Surrogate-model predictions

A Li_i interstitial beside interstitial hydrogen in HfO2 (Pca21) was studied in estimated HSE06, where its neutral-state association energy equals 3.38 eV.